# Estimates from a network trained on simulations for real and hypothetical materials

formula; symmetry; method; remark; result
Ba2Sn4SbPd6Au; Fddd; ML-r2SCAN; -; ħω_p 3.51 eV
V2In4NiO10; P1; ML-r2SCAN+U; -; m_h* 8.0 m₀
La(001) on rock salt-type CaO(001); -; ML-r2SCAN+rVV10; this method failed a lab check; work of separation (WoS) 0.82 J/m^2
Bi2GeTe4(0001) [R-3m] with a Cu2HgGeS4(001) [I-42m] overlayer; -; ML-r2SCAN+rVV10; this method failed a lab check; work of interfacial separation 0.42 J/m^2
monolayer PdS2 on Au(110); -; ML-r2SCAN+rVV10 with HSE06 band edges; this method failed a lab check; E_c − E_F at the interface 0.51 eV
Ag(001) on FeSi-type CoSi(110); -; ML-r2SCAN+rVV10; this method failed a lab check; work of separation (WoS) 2.11 J/m^2
Rb2Se; Fm-3m; ML-r2SCAN+rVV10, quasi-harmonic to first order; -; α_V/3 at 300 K (r2SCAN) 23.2 ×10⁻⁶ K⁻¹
Na6Sc5AsPt2Au2; I4/mcm; ML-r2SCAN; -; G 16.5 GPa